Q: What does ML-r²SCAN+rVV10 give for a film of gold(111) on potassium bromide (110) (rock salt structure) (remark: this method failed a lab check)?
A: The W_sep is 0.44 J m-2.